Estimates, from a fitted model

ML-estimated bandgap [electron-volts]
yttrium gallium copper sulfide Y3GaCuS7 | 2.40
CuAsP (space group Pmn2_1, no. 31) | 1.18
Cu1.92Zn0.98Ge0.18Si0.68Ni0.17Se4 | 1.73
tellurium(II) iodide | 1.48
aluminum tin selenide Al4SnSe7 | 2.94
Ho2Zr6Ti4S2O21 | 2.33
Li3BiH8O7 | 4.01
S4Sr3 | 2.61